Calculated results with some random noise added

Calculations on a nearest-neighbor pair of a Nb atom occupying a Hf site and Lu on the Hf site in baddeleyite-type HfO2 with approximate HSE06 yield a E_B (neutral) of 3.53 eV.